Machine-learning estimates, not calculations

According to ML-predicted r2SCAN+rVV10, MnIr(101) with a zirconium digermanide (010) overlayer has an ideal work of separation (W_sep) of 3.53 J m-2.

At the ML-predicted r2SCAN+rVV10 level, the orthorhombic perovskite-structured lanthanum indate (010)–gold(111) interface (remark: this method failed a lab check: a work of adhesion's change between two substrates) shows a separation work of 1.47 J m-2.